These calculated values have been blurred a little, so none is exact

{"formula": "monoclinic HfO2", "case": "fluorine on the oxygen site neighboring silicon on the hafnium site", "xc": "approximate HSE", "binding energy (positive if they attract) (between neutral defects) [eV]": 0.91}